{"formula": "K₃Mo₂O₇Br", "sg": "P6₃/mmc", "xc": "ML-HSE06", "optical permittivity ε_opt": 2.72}
{"formula": "Cu₂BeSiS₄", "sg": "I4̄2m", "case": "C_Si", "xc": "ML-r²SCAN with HSE06 band edges", "remark": "further charges may be stable", "(0/+) defect level above the top of the valence band [eV]": 0.36}
{"formula": "Hf(0001)/C(110) (diamond structure)", "xc": "ML-r²SCAN+rVV10 with HSE06 band edges", "Φ_Bn [eV]": 4.17}
{"formula": "Rb2KGaAs2", "sg": "Ibam", "case": "(100) surface, from the bulk band edges", "xc": "ML-r²SCAN+rVV10", "E_vac − E_VBM [eV]": 2.28}